ML-r2SCAN predicts that cubic AlEuH6Na (F-43m) has an electron polaron mass of 0.67 m_e.

ML-r2SCAN gives orthorhombic MoO6Sr2Zn (Ama2) an electron polaron mass of 6.1 m_e.